These calculated values have been blurred a little, so none is exact

{"compound": "wurtzite GaN", "space_group": "P63mc", "system": "single Cd atom replacing Ga adjacent to Cd on the Ga sublattice", "method": "approximate HSE06", "position of the -1/-2 level above the VBM [eV]": 1.2}